Source of all values: a machine-learned model estimating the named method's output, not calculations or measurements. Some random noise has been added.

With the estimated r2SCAN functional, the solute segregation energy (energy with the dopant at its preferred interface site less that with it in the semiconductor) for the S_i defect at the interface of TiCu₂Al on Si(111) (remark: an idealized interface) works out to about -2.0 eV.
With estimated r2SCAN, the dopant segregation energy (best interface site relative to the semiconductor interior, negative if the interface is preferred) for the VGe₂/Si(111) heterointerface hosting the W interstitial (remark: an idealized interface) is -2.1 eV.
The entry for C substituting for Si at the junction of LaRh₃ (relaxed from COD 1539391) and Si(111) (remark: an idealized interface) records the estimated r2SCAN segregation energy (best interface site versus semiconductor bulk, negative values favour pile-up) as about -1.1 eV.
With exchange and correlation described by estimated r2SCAN, the segregation energy per atom (most stable interface position minus a position inside the semiconductor) for LaSi on SiGe(001) with interstitial Ru at the interface (remark: an idealized interface) is about -2.5 eV.
Note on a single Al interstitial at the interface of Nb (bcc) on Si(110) (remark: an idealized interface): segregation energy (negative when the best interface site is more stable than a site inside the semiconductor) with estimated r2SCAN is -2.20 eV.
For substitutional Sn on the Ge site at the buried interface of Hf₂Si-covered Ge(001) (remark: an idealized interface), estimated r2SCAN gives the dopant segregation energy as -0.04 eV.
For an interface between IrGe and Si(111) containing a single B interstitial (remark: an idealized interface), estimated r2SCAN gives the segregation energy (negative when the best interface site is more stable than a site inside the semiconductor) as about -2.66 eV.
The dopant segregation energy for Te substituting for Si at the interface that Si(001) forms with NiAs₂ (remark: an idealized interface), according to estimated r2SCAN, is -1.5 eV.
Q: What is the estimated r2SCAN interfacial segregation energy for a single Mo interstitial at the plane of contact between Ni₃Si and Ge(110) (remark: an idealized interface)? A: -2.7 eV.
For a single In atom replacing Ge at the Bi/Ge(001) interface (remark: an idealized interface), the estimated r2SCAN segregation energy per dopant atom is about -0.7 eV.
System: the Se-on-Si substitution at an interface site in the Pt₂Si/SiGe(110) stack (remark: an idealized interface); functional: estimated r2SCAN; segregation energy (energy change on moving the dopant from inside the semiconductor to its most stable interface site): -1.34 eV.
With exchange and correlation described by estimated r2SCAN, the dopant segregation energy (best interface site relative to the semiconductor interior, negative if the interface is preferred) for the S-on-Ge substitution at the junction of YSb and Ge(001) (remark: an idealized interface) is about -2.66 eV.
